Surrogate-model predictions

* MoS2, Sb in interstitial configuration in the -1 charge state, bulk 2H: surrogate HSE06 hopping barrier for long-range diffusion 0.86 eV